Estimates, from a fitted model

For each compound: ML-estimated rigidity [GPa]; ML-estimated thermal conductivity κ [W/(m K)]
MoN₀.₄₉O₀.₄₉ is 120 19.8
WTiV intermetallic is 66 25.1
Co₄Sb₉.₈Sn₂.₂ is 55 5.6
ErCr₆Ga₆ intermetallic is 72 4.40
ZnTiNi₂As₂ is 53 2.41
Pd₀.₁Pt₀.₉ intermetallic is 67 62
LaAlMoO₆ (lanthanum aluminum molybdenum oxide) is 51 3.25
Co₅Se₄ (cobalt selenide) is 43 2.29
RbCuBr₃ (rubidium copper bromide) is 7.0 0.66
SnBFe is 77 14.4
CrNb₂La₆Rb₂O₁₈ is 44 1.21
Sn₀.₀₄Al₀.₇₆Co₆.₃₂W₀.₈₈ intermetallic is 100 19.0
Cd₂PtO₄ (cadmium platinum oxide) is 48 4.44
GdFe1.95Mn0.05Ni2 is 47 18.7
Dy4In5S13 is 29 1.28
Cs₄Ta₂O₅ (cesium tantalum oxide) is 23 1.32
LuAlNi₄ intermetallic is 69 22.7
Fm-3m Mg2Ge0.0735Si0.4165Sn0.5Bi0.01 is 39 3.09
NbIn₃O₇ (niobium indium oxide) is 71 2.08
MnSi₂ (manganese silicide) is 120 10.3
Co2Nd2Re3O12 is 63 3.20
GdN2 is 80 8.1
SrNaF₃ (strontium sodium fluoride) is 30 2.86
C₉H₇Nb₄ is 46 16.9
RbBeF3 is 13 2.07
Ti₀.₉₂Nb₀.₀₈C₀.₉₇ (titanium niobium carbide) is 190 36.2
ZrC₂I₈Br₄ is 4.9 0.68
PCo2B2NO7 is 48 3.65
LiPbF3 is 31 1.35
NdSc₃Pt₃ intermetallic is 31 12.2
TaNbCo₂O₈ (tantalum niobium cobalt oxide) is 90 3.35
In0.5P0.5Ga0.66As0.34 is 36 2.95